Rough figures, taken from calculations and perturbed at random

At the approximate HSE06 level, a pair made of carbon-site nitrogen and carbon-site nitrogen in zinc-blende SiC shows a binding energy of the complex (positive if bound) for N$_{\mathrm{C}}^{•}$ + N$_{\mathrm{C}}^{•}$ -> (N$_{\mathrm{C}}$-N$_{\mathrm{C}}$)$^{••}$ of -0.13 eV.
At the approximate HSE06 level, a pair made of hafnium-site silicon and hafnium-site titanium in m-HfO$_2$ (remark: some electrons of Si_Hf–Ti_Hf(-3) may be the host's own) shows a (2-/3-) charge transition level above the VBM of 5.16 eV.
According to approximate HSE06, a pair made of zirconium-site niobium and zirconium-site yttrium in m-ZrO$_2$ has a (1+/0) charge transition level above the VBM of 0.27 eV.